- Sr6Y2TaAl5O19 (P2_1): ML-r2SCAN high-frequency dielectric constant ε∞ 3.31
- melt-quenched amorphous Zr0.93Hf0.07O1.106N0.596: ML-r2SCAN (remark: a learned potential made the glass) static dielectric constant 28.2